Surrogate-model predictions

[ML-estimated r2SCAN+rVV10] Pm-3n Nb3Ge(111)/P-421c Pd4S(001) interface: W_sep = 4.7 J/m2
[ML-estimated r2SCAN+rVV10] P4/mmm PdHg(101) on P63/mmc Er(0001): W_sep = 3 J/m2
[ML-estimated r2SCAN+rVV10] P6/mmm AlB2(10-11)/P6/mmm TaB2(10-11) interface: W_sep = 3.7 J/m2
[ML-estimated r2SCAN+rVV10] Pm-3m SrMg(100)/I4/mcm KN3(001) interface (remark: this method failed a lab check: work of separation): W_sep = 0.6 J/m2
[ML-estimated r2SCAN+rVV10] P4/mmm NbRu(101)/Pm-3n Mo3Ge(100) interface: W_sep = 4.7 J/m2
[ML-estimated r2SCAN+rVV10] Pm-3m ThRh3(111)/P-3m1 SrMg2Bi2(0001) interface (remark: this method failed a lab check: work of separation): W_sep = 1.9 J/m2
[ML-estimated r2SCAN+rVV10] P63mc MoN(10-10) on Pa-3 RuS2(100) (remark: this method failed a lab check: work of separation): W_sep = 1.8 J/m2
[ML-estimated r2SCAN+rVV10] Fm-3m TiC(100)/P42/ncm AuBr(001) interface (remark: this method failed a lab check: work of separation): W_sep = 0.4 J/m2
[ML-estimated r2SCAN+rVV10] Pm-3m FeNi3(111)/I4/mmm Sr4As2O(101) interface (remark: this method failed a lab check: work of separation): W_sep = 1.6 J/m2
[ML-estimated r2SCAN+rVV10] Fm-3m Al(100)/Fm-3m TbN(100) interface (remark: this method failed a lab check: work of separation): W_sep = 1.6 J/m2
[ML-estimated r2SCAN+rVV10] P63/mcm Zr5Ge3(10-10)/Fd-3m LaPt2(110) interface: W_sep = 3.9 J/m2
[ML-estimated r2SCAN+rVV10] Pm-3m PbTiO3(110)/Fm-3m Mg2Sn(110) interface: W_sep = 1.6 J/m2